Surrogate-model predictions

Compound	Theory	Remark	Work of separation [J/m²]
Pm-3m YB6(110) on Pm-3m YPd3(110)	ML-estimated r2SCAN+rVV10	-	4.52
C-terminated W2C(110) (ζ-Fe2N structure) with a Rh(111) overlayer	ML-estimated r2SCAN+rVV10	this method has passed no lab check, and failed one on pairs that react	4.03
Fm-3m AcH2(111) on P63/mmc Lu(10-11)	ML-estimated r2SCAN+rVV10	-	1.71
Pm-3m VIr3(111) on top of Fm-3m PtSn2(111)	ML-estimated r2SCAN+rVV10	-	2.46
P63/mmc Hf(0001) on top of P-3m1 BaMg2As2(0001)	ML-estimated r2SCAN+rVV10	this method failed a lab check: work of separation	1.55
P6/mmm NbAu2(11-20) on Cmc21 ZrGeTe4(010)	ML-estimated r2SCAN+rVV10	this method failed a lab check: work of separation	1.16
Fm-3m TbAs(100) on top of Pmna PdP2O6(010)	ML-estimated r2SCAN+rVV10	this method failed a lab check: work of separation	1.01
R-3c Zr3O(0001) on top of Pmc21 AlGaN2(100) [wurtzite (11-20)]	ML-estimated r2SCAN+rVV10	this method failed a lab check: work of separation	3.45
Pm-3m Fe4N(110) on I-42d ZnSnSb2(110)	ML-estimated r2SCAN+rVV10	this method failed a lab check: work of separation	2.68
F-43m LiAlSi(100) on top of Pnnm RuP2(101)	ML-estimated r2SCAN+rVV10	-	2.63
P63/mmc SrCuAs(0001) on top of Pm-3m Na3OCl(100)	ML-estimated r2SCAN+rVV10	-	1.1
I4/m Zr5Te4(110) on top of Cmcm ScSi(001)	ML-estimated r2SCAN+rVV10	-	1.32
Pm-3m MgPd(111) on top of Fd-3m TiW(100) [bcc (100)]	ML-estimated r2SCAN+rVV10	-	3.6
Fm-3m Pt(100) on P63/mmc SrAgP(10-12)	ML-estimated r2SCAN+rVV10	this method failed a lab check: work of separation	3.03
I4/mmm In(101) on top of P41212 SiO2(101)	ML-estimated r2SCAN+rVV10	this method failed a lab check: work of separation	1.67
Fm-3m Au(100) on top of Pm-3m Ti3InN(100)	ML-estimated r2SCAN+rVV10	-	3.48
I4/mmm Y2BiO2(001) on top of P21/c Ca3WO6(010)	ML-estimated r2SCAN+rVV10	this method failed a lab check: work of separation	1.93
Fd-3m LaMg2(111) on P63/mmc Er(0001)	ML-estimated r2SCAN+rVV10	-	2.16
Pm-3m TbZn(110) on top of Cmcm Fe3Al2Si4(021)	ML-estimated r2SCAN+rVV10	-	2.87
Pnna BiTaO4(010) on Cm AlGa3N4(010) [wurtzite (11-20)]	ML-estimated r2SCAN+rVV10	-	1.34
P63/mmc Be(0001) on Fd-3m CoCr2O4(110)	ML-estimated r2SCAN+rVV10	this method failed a lab check: work of separation	1.91
I4/mcm Mo2B(211) on top of I4/mmm Pa(110)	ML-estimated r2SCAN+rVV10	-	4.55
R-3m B13C2(0001) on top of P-3m1 CaMg2Sb2(0001)	ML-estimated r2SCAN+rVV10	this method failed a lab check: work of separation	1.85
P63/mmc Mg(0001) on top of Pm-3m Cu3Au(111)	ML-estimated r2SCAN+rVV10	-	2.31
R-3 MgPSe3(0001) on Fm-3m Rb2Se(111)	ML-estimated r2SCAN+rVV10	-	0.21
Fm-3m NaCl(110) on Fd-3m Co3O4(110)	ML-estimated r2SCAN+rVV10	-	0.89
P6/mmm BaAg5(0001) on top of Pmmn Ag3Sn(100)	ML-estimated r2SCAN+rVV10	-	1.84
KCl(110) (rock salt structure) with a CuZn(110) overlayer	ML-estimated r2SCAN+rVV10	this method failed a lab check: a work of adhesion's change between two substrates	0.42
Cmcm TaB(010) on top of Fm-3m KH(110)	ML-estimated r2SCAN+rVV10	this method failed a lab check: work of separation	1.27
Pm-3m RuAl(100) on top of I-42m Cu2CdSiTe4(110)	ML-estimated r2SCAN+rVV10	this method failed a lab check: work of separation	3.4
Pa-3 PdSb2(110) on top of Fm-3m HgPo(100)	ML-estimated r2SCAN+rVV10	-	0.98
Fm-3m TiC(100) on top of F-43m TmNiSb(100)	ML-estimated r2SCAN+rVV10	this method failed a lab check: work of separation	1.97